Estimated by a model fitted to DFT

Pt<sub>3</sub>Sn(111) coating on N-terminated antiperovskite-structured Ti<sub>3</sub>AlN(001) | ML-estimated r²SCAN+rVV10 (remark: this method has passed no lab check, and failed one on pairs that react) | reversible work per unit area to separate the interface into two free surfaces: 3.38 J m-2
Er<sub>2</sub>O<sub>2</sub>Se(0001) with a LaZn<sub>5</sub>(10-10) overlayer | ML-estimated r²SCAN+rVV10 (remark: this method failed a lab check: work of separation) | work per unit area to separate the interface into two free surfaces: 1.34 J m-2
Re(0001) coating on β-NaFeO2-structured LiGaO<sub>2</sub>(100) | ML-estimated r²SCAN+rVV10 (remark: this method failed a lab check: a work of adhesion's change between two substrates) | reversible work per unit area to separate the interface into two free surfaces: 1.97 J m-2
LaZn<sub>5</sub>(0001) with a Cu<sub>2</sub>GeTe<sub>3</sub>(121) overlayer | ML-estimated r²SCAN+rVV10 | work per unit area to separate the interface into two free surfaces: 1.64 J m-2
Rb<sub>2</sub>PbCl<sub>6</sub>(100) with a SrZnF<sub>4</sub>(101) overlayer | ML-estimated r²SCAN+rVV10 | work per unit area to separate the interface into two free surfaces: 0.36 J m-2
hexagonal CdSe(0001)A with a Sb<sub>2</sub>Te(0001) overlayer | ML-estimated r²SCAN+rVV10 (remark: this method failed a lab check: work of separation) | work per unit area to separate the interface into two free surfaces: 0.32 J m-2
SnO<sub>2</sub>(110) with a Cr(100) overlayer | ML-estimated r²SCAN+rVV10 (remark: this method failed a lab check: work of separation) | work per unit area to separate the interface into two free surfaces: 2.43 J m-2
Hf(0001) on Sr-ended SrZrO3(010) (orthorhombic perovskite structure) | ML-estimated r²SCAN+rVV10 (remark: this method failed a lab check: a work of adhesion's change between two substrates) | reversible work per unit area to separate the interface into two free surfaces: 1.33 J m-2
Rb<sub>2</sub>PbCl<sub>6</sub>(111) with a LaPb<sub>3</sub>(111) overlayer | ML-estimated r²SCAN+rVV10 (remark: this method failed a lab check: work of separation) | work per unit area to separate the interface into two free surfaces: 1.62 J m-2
Mo<sub>3</sub>Ga(110) with a Ba<sub>2</sub>Nb<sub>5</sub>O<sub>9</sub>(001) overlayer | ML-estimated r²SCAN+rVV10 | work per unit area to separate the interface into two free surfaces: 2.46 J m-2
ScAl<sub>3</sub>(111) with a NbGe<sub>2</sub>(0001) overlayer | ML-estimated r²SCAN+rVV10 | work per unit area to separate the interface into two free surfaces: 3.03 J m-2
BaS(100) with an YSe(100) overlayer | ML-estimated r²SCAN+rVV10 (remark: this method failed a lab check: work of separation) | work per unit area to separate the interface into two free surfaces: 0.42 J m-2